Estimates for ideal, clean interfaces

Compound; Theory; Remark; Result
P63/mmc Ta4AlC3(0001) on Fm-3m LiH(100); ML-predicted r2SCAN+rVV10; this method failed a lab check: work of separation; work of separation per unit area 1.98 J/m²
tetragonal NbRu(101)/cubic niobium nitride (100) stack; ML-predicted r2SCAN+rVV10; -; work of separation per unit area 3.75 J/m²
chromium(110) on calcium molybdate (112); ML-predicted r2SCAN+rVV10; this method failed a lab check: a work of adhesion's change between two substrates; interface separation energy 1.43 J/m²
cubic silver(110)/orthorhombic FeAl₆(001) stack; ML-predicted r2SCAN+rVV10; -; work of separation per unit area 2.34 J/m²
cubic nickel monoaluminide (110)/rhombohedral RbYS₂(101̄4) stack; ML-predicted r2SCAN+rVV10; this method failed a lab check: work of separation; work of separation per unit area 0.71 J/m²
cubic LuMg(100)/hexagonal cobalt(101̄0) stack; ML-predicted r2SCAN+rVV10; -; work of separation per unit area 3.6 J/m²
cubic aluminum(100)/cubic niobium-germanium(100) stack; ML-predicted r2SCAN+rVV10; -; work of separation per unit area 3.93 J/m²
orthorhombic dinickel germanide (001)/tetragonal CaGeN₂(110) stack; ML-predicted r2SCAN+rVV10; this method failed a lab check: work of separation; work of separation per unit area 2.4 J/m²